{"compound": "hexagonal YCu₂ScTeSe₃", "space_group": "P6₃mc", "system": "Agᵢ", "method": "an ML model of the study of a defect (r²SCAN, against HSE06's band edges)", "remark": "further charges may be stable", "ΔH_f of the defect at E_F = E_VBM + E_g/2 in its most favorable growth limit [eV]": 1.18}